Predictions of a model fitted to DFT (not calculations)

Q: What does ML-r²SCAN+rVV10 with HSE06 band edges give for the point defect Al_Sn in monoclinic Sn₂Zn₂As₃P (space group C2) (remark: further charges may be stable)?
A: The acceptor level (0/−) above E_v is 0.01 eV.

Q: What does an ML model of a dielectric-dependent hybrid + SOC give for the SrSnO₃/SrHfₓSn₁₋ₓO₃ (x = 0.75) interface, (001) orientation, at the in-plane lattice constant of KTa₀.₅Sb₀.₅O₃ (remark: this method failed a lab check)?
A: The CBM of the second layer relative to the first layer is 2.33 eV.